A fitted model's guesses for possibly hypothetical materials (not calculations)

We ran ML-r²SCAN on Ga and Co on each other's sites in Fe2Ga3Co3 (P21/c) (charge: 0) and found that its energy to exchange two nearby atoms is 0.42 eV.